Surrogate-model predictions

4H-SiC, Be_C-O_C pair by ML-HSE06 => binding energy associated with Be_C(-2) + O_C(+2) → Be_C–O_C(0) 2.36 eV
zinc-blende GaAs, S_As-W_Ga complex by surrogate HSE06 => stabilization energy of the pair in S_As(+1) + W_Ga(+1) → S_As–W_Ga(+2) 0.01 eV
TaC (Fm-3m), As migration by the vacancy mechanism, rock-salt, on Ta's site, paired with a vacancy of Ta by ML-r2SCAN => migration energy 4.41 eV
A-La2O3, nearest-neighbour configuration of a vacant La site and Sc occupying one La site by ML-predicted HSE06 => defect-pair binding energy for Sc_La(0) + v_La(-3) → Sc_La–v_La(-3) 0.2 eV
BAs (F-43m), Cu migration by the interstitial mechanism, zinc-blende, charge -1 by ML-r2SCAN => migration barrier 1.17 eV
monoclinic HfO2, complex of the Se_O substitutional defect and substitutional Y on the Hf site at nearest-neighbour separation by estimated HSE06 => binding energy for Se_O(+4) + Y_Hf(-1) → Se_O–Y_Hf(+3) 1.25 eV
anatase TiO2 (I41/amd), Be_Ti-K_i complex by ML-HSE06 => binding energy (positive if they attract) (Be_Ti(-2) + K_i(+1) → Be_Ti–K_i(-1)) 0.86 eV
GeO2, interstitial P atom in charge state -1, rutile by ML-estimated r2SCAN => kinetic barrier to long-range diffusion 1.55 eV